Ti3MnO6 [P1, #1] by ML-r2SCAN+U -> electron effective mass m* 5 mₑ
amorphous Ga0.7In0.3O1.09N0.27 on 4H-SiC by ML-r2SCAN with hybrid band edges (remark: a learned potential made the glass; this method failed a lab check) -> electron injection barrier -1.8 eV